Estimates from a network trained on simulations for real and hypothetical materials.

At the ML-r2SCAN+rVV10 level, amorphous Si19In32Ga16S33 (remark: a learned potential made the glass) shows an elastic modulus of 50.0 GPa. At the ML-r2SCAN+rVV10 level, amorphous Sn45Zr34Au15Ge6 oxide (remark: a learned potential made the glass) shows an elastic modulus of 115 GPa. According to ML-r2SCAN+rVV10, amorphous Zr56Mg39Y5 oxide (remark: a learned potential made the glass) has an elastic modulus of 135 GPa. At the ML-r2SCAN+rVV10 level, amorphous 66.7HfO2–17P2O5–16.4TiO2 (mol%) (remark: a learned potential made the glass) shows an elastic modulus of 100 GPa. According to ML-r2SCAN+rVV10, amorphous 73.4SiO2–19In2O3–7.6B2O3 (mol%) (remark: a learned potential made the glass) has an elastic modulus of 67 GPa. At the ML-r2SCAN+rVV10 level, amorphous 64.6SiO2–24.2Al2O3–11.2ZrO2 (mol%) (remark: a learned potential made the glass) shows an elastic modulus of 88 GPa. According to ML-DFT-r2SCAN, amorphous Fe72B18Mo10 (remark: a learned potential made the glass; the modulus is about 15% above a fully relaxed glass's) has an elastic modulus of 170 GPa. According to ML-r2SCAN+rVV10, amorphous 52.7SnO2–39.8ZnO–7.5In2O3 (mol%) (remark: a learned potential made the glass) has an elastic modulus of 116 GPa. According to ML-r2SCAN+rVV10, amorphous Si0.68Mg0.32O1.081N0.4 (remark: a learned potential made the glass) has an elastic modulus of 122 GPa. At the ML-r2SCAN+rVV10 level, amorphous Ge22Sb17Zn15Se46 (remark: a learned potential made the glass) shows an elastic modulus of 31.5 GPa. According to ML-r2SCAN+rVV10, amorphous Mn oxynitride with 47% N (remark: a learned potential made the glass) has an elastic modulus of 73 GPa. At the ML-r2SCAN+rVV10 level, amorphous Ti0.73Ba0.27O0.847N0.589 (remark: a learned potential made the glass) shows an elastic modulus of 95 GPa. At the ML-r2SCAN+rVV10 level, amorphous 76.4Al2O3–18.2GeO2–5.5Ga2O3 (mol%) (remark: a learned potential made the glass) shows an elastic modulus of 155 GPa. According to ML-DFT-r2SCAN, amorphous Hf35B54Ti11 (remark: a learned potential made the glass; the modulus is about 15% above a fully relaxed glass's) has an elastic modulus of 224 GPa. At the ML-DFT-r2SCAN level, amorphous Fe50Si24Ta21P5 (remark: a learned potential made the glass; the modulus is about 15% above a fully relaxed glass's) shows an elastic modulus of 171 GPa. At the ML-r2SCAN+rVV10 level, amorphous Si0.64B0.31La0.05O0.91N0.607 (remark: a learned potential made the glass) shows an elastic modulus of 104 GPa.